compound	space group	method	R(450 nm) [%]
Ba2YPt4Sn3	P-4m2	ML-r2SCAN meta-GGA	39
trigonal Pa2NpO6	P-3m1	ML-r2SCAN+U	11
cubic Sr2Ir5Si4	Fm-3m	ML-r2SCAN meta-GGA	43
orthorhombic Y3Ag4Sn4	Immm	ML-r2SCAN meta-GGA	51
rhombohedral ZrPd5As2	R-3m	ML-r2SCAN meta-GGA	47
hexagonal Ta12Ni7Pd7	P6322	ML-r2SCAN meta-GGA	54
MgZr7Al6	P-6m2	ML-r2SCAN meta-GGA	52
monoclinic BaCo2GaSn	P21	ML-r2SCAN meta-GGA	45
triclinic GdNb3Cu3Si2Ni4	P1	ML-r2SCAN meta-GGA	53
tetragonal La2Y9Sc	P4/mmm	ML-r2SCAN meta-GGA	54
W4Mn3Fe	P4/mmm	ML-r2SCAN meta-GGA	57
orthorhombic Y2AuZn5	Cmcm	ML-r2SCAN meta-GGA	49
orthorhombic Al16Ga5AgRh	Immm	ML-r2SCAN meta-GGA	76
hexagonal ZrPdGa	P-62m	ML-r2SCAN meta-GGA	52
rhombohedral Ge2AgCu9	R-3m	ML-r2SCAN meta-GGA	60
cubic Nb3Ni	Fm-3m	ML-r2SCAN meta-GGA	61
tetragonal Ta5Ir4Cr	P4/mmm	ML-r2SCAN meta-GGA	55
tetragonal La4NiAg3	P4/mmm	ML-r2SCAN meta-GGA	50
orthorhombic TiNb6Mo5	Cmmm	ML-r2SCAN meta-GGA	56
tetragonal Pd4MgGaP	P4/mmm	ML-r2SCAN meta-GGA	51
Ca2NiB10	Pbam	ML-r2SCAN meta-GGA	38
Cd5In15Pd44	P-3m1	ML-r2SCAN meta-GGA	55
tetragonal Sr2NiIn3Al4	P-4m2	ML-r2SCAN meta-GGA	59
rhombohedral V2CS2	R-3m	ML-r2SCAN+rVV10	46
monoclinic Zn2NiAg	P21/m	ML-r2SCAN meta-GGA	55
monoclinic Zr12TiMnAl5	P2	ML-r2SCAN meta-GGA	53
tetragonal CuPt6Pb	P4/mmm	ML-r2SCAN meta-GGA	63
Y6Ga4Sb10Pd5	R3m	ML-r2SCAN meta-GGA	49
tetragonal Hf2Pd4Al3Sn	P-4m2	ML-r2SCAN meta-GGA	45
V4Rh2PdAu	R-3m	ML-r2SCAN meta-GGA	60
triclinic BaPdAg2In	P-1	ML-r2SCAN meta-GGA	49
tetragonal CuRh2GaAs	P4/nmm	ML-r2SCAN meta-GGA	48